Update: Sn₅Co₂ [P6₃/mmc, no. 194] ML-estimated c-axis lattice constant is 7.86 ångströms.